Surrogate-model predictions

surrogate HSE06 predicts that a tellurium–manganese defect pair (Te<sub>Si</sub>–Mn<sub>i</sub>) in diamond cubic silicon (space group #227) has a pairing energy (isolated defects minus complex) for Te<sub>Si</sub><sup>×</sup> + Mn<sub>i</sub><sup>×</sup> ⇌ (Te<sub>Si</sub>–Mn<sub>i</sub>)<sup>×</sup> of 0.8 eV.

ML-HSE06 predicts that Si on Ga's site next to interstitial Na in wurtzite GaN (space group P63mc) has a pairing energy (isolated defects minus complex) for n-type limit, E<sub>F</sub> = E<sub>c</sub> of -0.49 eV.

ML-predicted HSE06 predicts that P on Te's site next to interstitial Co in ZnTe (space group F-43m) has a pairing energy (isolated defects minus complex) for P<sub>Te</sub>′ + Co<sub>i</sub><sup>•</sup> ⇌ (P<sub>Te</sub>–Co<sub>i</sub>)<sup>×</sup> of 0.63 eV.

estimated HSE06 predicts that Ti on Hf's site next to W on Hf's site in HfZrO4 (space group Pc) (an ordered alloy) has a pairing energy (isolated defects minus complex) for E<sub>F</sub> = E<sub>v</sub> + E<sub>g</sub>/2 of 0.28 eV.

surrogate HSE06 predicts that Nb on B's site next to interstitial Fe in h-BN (space group P63/mmc) has a pairing energy (isolated defects minus complex) for neutral pair from neutral constituents of 1.85 eV.

surrogate HSE06 gives a lanthanum–lithium defect pair (La<sub>Al</sub>–Li<sub>i</sub>) in wurtzite aluminum nitride a pairing energy (isolated defects minus complex) for n-type limit, E<sub>F</sub> = E<sub>c</sub> of 0.77 eV.

estimated HSE06 gives an iron–lithium defect pair (Fe<sub>i</sub>–Li<sub>i</sub>) in β-gallia a pairing energy (isolated defects minus complex) for n-type limit, E<sub>F</sub> = E<sub>c</sub> of 0.19 eV.

estimated HSE06 gives a sulfur–carbon defect pair (S<sub>O</sub>–C<sub>i</sub>) in baddeleyite (zirconium oxide) a pairing energy (isolated defects minus complex) for S<sub>O</sub><sup>×</sup> + C<sub>i</sub><sup>×</sup> ⇌ (S<sub>O</sub>–C<sub>i</sub>)<sup>×</sup> of 0.59 eV.